These calculated values have been blurred a little, so none is exact

Crystal & Space group & System & Theory & Remark & Result \\
\hline
Sc2O3 & Ia-3 & C hopping via vacancies, bixbyite, on O's site, paired with a vacancy of O, charge 0 & approximate HSE06 & - & long-range migration barrier (in all three dimensions) 2.47 eV \\
CdTe & - & La in interstitial configuration in the +3 charge state, zinc-blende & approximate r2SCAN & The lowest form's or the saddle's largest moves, in the smaller cell and then in HSE06, add up to over 0.8 Å, so HSE06's value is less sure & migration barrier (in all three dimensions) 1.38 eV \\
GaP & F-43m & scandium migration by the vacancy mechanism, zinc-blende, on Ga's site, paired with a vacancy of Ga, charge -3 & approximate r2SCAN & - & rate-limiting migration barrier (in all three dimensions) 1.88 eV \\
bixbyite Y2O3 & - & +2 state of mobile interstitial Zr & approximate r2SCAN & If the spin changes on the way, to 2 unpaired electrons, the barrier in r2SCAN could be as low as 2.01 eV; If the spin changes on the way, to 2 unpaired electrons, the barrier in HSE06 could be as low as 1.94 eV & migration enthalpy (in all three dimensions) 2.17 eV \\
ZrN & Fm-3m & In migration by the vacancy mechanism, rock-salt, on Zr's site, paired with a vacancy of Zr & approximate r2SCAN & - & migration barrier (in all three dimensions) 4.44 eV \\
TiN & - & diffusing B interstitials, rock-salt & approximate r2SCAN & - & diffusion barrier (in all three dimensions) 1.23 eV \\
NiSi2 & Fm-3m & Pt on the Ni site paired with a Ni vacancy, fluorite-type & approximate r2SCAN & In r2SCAN the search met a form with two or more host atoms on other elements' sites, 3.0 eV under the path's top; The r2SCAN search in 96 sites also met a path whose top is at only about 2.9 eV & migration barrier (in all three dimensions) 4.11 eV \\
C & Fd-3m & -1 state of the interstitial Br atom, diamond-cubic & approximate HSE06 & r2SCAN's barrier changed by +0.36 eV from the smaller supercell to the larger, so it may not be converged in the cell's size & diffusion barrier (in all three dimensions) 5.74 eV \\
BAs & F-43m & Sc_B–V_B pair in the -3 charge state, zinc-blende & approximate HSE06 & - & kinetic barrier to long-range diffusion (in all three dimensions) 4.03 eV \\
Mo & Im-3m & substitutional Re on the Mo sublattice diffusing with a Mo vacancy, bcc & approximate r2SCAN & - & migration barrier (in all three dimensions) 2.16 eV \\
LaAlO3 & R-3c & migration of interstitial zinc, rhombohedral, charge +2 & approximate HSE06 & - & migration enthalpy (in all three dimensions) 0.97 eV \\
Ge & Fd-3m & interstitially diffusing Ta with charge +1, diamond-cubic, unpaired electrons: 2 & approximate r2SCAN & - & activation energy for migration (in all three dimensions) 1.6 eV \\